Estimated by a model fitted to DFT

compound & case & method & result \\
\hline
3C-SiC & interstitial chromium diffusion, q = 0 & estimated DFT-HSE06 & migration barrier 3.39 eV \\
monoclinic HfO$_2$ & interstitial sodium atom adjacent to hafnium-site aluminum & estimated DFT-HSE06 & binding energy E$_b$ for Al$_{\mathrm{Hf}}^{-}$ + Na$_{\mathrm{i}}^{+}$ -> (Al$_{\mathrm{Hf}}$–Na$_{\mathrm{i}}$)$^{0}$ (isolated defects minus complex) 1.06 eV \\